cubic Ba$_3$Gd$_2$W$_2$O$_{12}$ (space group Pn-3m, cubic) was studied in ML-HSE06, where its predicted E$_g$^dir equals 3.92 eV. Within ML-r2SCAN+rVV10, BeSnAsN (space group I212121) is found to have a predicted E$_g$^dir of 0.86 eV. Within ML-r2SCAN, KBaPO4 (space group Pnma) is found to have a predicted E$_g$^dir of 5.99 eV. Within ML-HSE06, monoclinic Li$_3$Cr$_2$NpSe$_6$ (space group C2/m, monoclinic) is found to have a predicted E$_g$^dir of 1.16 eV. orthorhombic BaAg$_2$HfSe$_4$ (space group I222, orthorhombic) was studied in ML-r2SCAN, where its predicted E$_g$^dir equals 1.13 eV. orthorhombic SbMoIr$_4$S$_5$O$_5$ (space group P2$_1$2$_1$2, orthorhombic) was studied in ML-HSE06, where its predicted E$_g$^dir equals 1.27 eV. monoclinic MoTaOF$_9$ (space group P2$_1$/c, monoclinic) was studied in ML-r2SCAN+rVV10, where its predicted E$_g$^dir equals 4.40 eV. Within ML-r2SCAN+rVV10, hexagonal ScGeAsS$_5$ (space group P6$_3$mc, hexagonal) is found to have a predicted E$_g$^dir of 1.19 eV.